Values estimated by a neural network for materials that may not exist (not first-principles results):

compound & symmetry & functional & result \\
\hline
tetragonal lanthanum zinc germanide (La2ZnGe) & I4/mmm, #139 & ML-r²SCAN & mass per unit volume 6.6 g/cm³ \\
orthorhombic strontium lanthanum selenide (Sr2La2Se5) & Pnma, #62 & ML-r2SCAN+rVV10 & average volume per atom 29 Å³ per atom \\